Estimates, from a fitted model

Columns: ML-estimated band gap [electronvolts]; ML-estimated thermal conductivity [W/(m K)]
Sr₂Al₀.₃₇Mn₁.₆₃O₅, 2.0 2.4
Sn0.44Ca0.56S, 1.6 1.4
CsGdZn₀.₉₅Mg₀.₀₅S₃, 3.7 1.0
InAgAs₆P₂, 0.9 1.2
Ho₆PbO₁₀, 4.1 2.1
Sr3Sc2(PO4)4, 5.9 2.3
As₂H₁₈WC₆Cl₄, 3.2 1.6
Ag2MgSiS4, 3.3 0.52
K₃.₆Li₀.₄CdP₂, 1.5 1.4
Y₂Te₃ (yttrium(III) telluride) (Pnma), 1.0 1.3
S₃Bi₀.₀₄Sb₁.₉₆, 1.6 1.1
Ca₈Y₃Nb₃Te₂O₂₄, 3.6 1.3
As0.01P0.99, 0.40 21
Lu₁.₂La₀.₈O₃, 5.5 2.7
ErMnAsO, 0.9 3.9
NaNb₂AsS₁₀, 1.8 1.4
Te₀.₉₂Se₀.₀₈, 0.43 1.2
AlN₂SeO₂Br₅, 2.9 1.1
Ag₀.₉Li₀.₁Cl, 3.1 0.37
Hg₀.₉Cd₀.₁Te, 0.15 0.9
Cs₂ZnSn₂Te₆, 1.1 0.48
Cs₂SnLa₂Se₉, 1.8 0.55
Dy₂Al₄Zn₂O₁₁, 5.7 4.0
Si₀.₉₄Ge₀.₀₆Br₄, 4.5 0.77
Cs₂Na₀.₉₄Rb₀.₀₆TbCl₆, 6.8 0.70
CsNiO₃, 1.3 2.6
SrZrSe₃ (strontium zirconium selenide) (P6₃/mmc), 1.1 0.9
KSmMnO₃, 2.8 2.3
AgBi(PO3)2, 3.2 1.4
Sr0.5Pb0.5F2, 6.1 1.4
Pr₃InBr₆Cl₃ (P6₃/m), 3.9 0.50
Li₂S₄SiZn, 4.0 3.8